Approximate values from a learned model for real and hypothetical materials (not calculations)

ML-HSE06 + spin-orbit coupling run on GaN/In₀.₃₁₂₅Al₀.₄₃₇₅Ga₀.₂₅N heterojunction, strained to Cd₀.₀₆₂₅Zn₀.₉₃₇₅O (0001) (remark: this method failed a lab check) finished: conduction-band offset (second layer minus the first layer) = -0.28 eV
ML-HSE06 + spin-orbit coupling run on CdS₀.₃₁₂₅Se₀.₅₆₂₅Te₀.₁₂₅/CdMgSe (Cd content 56.25%) heterojunction, strained to GaSb (001) (remark: this method failed a lab check) finished: conduction-band offset (second layer minus the first layer) = 0.45 eV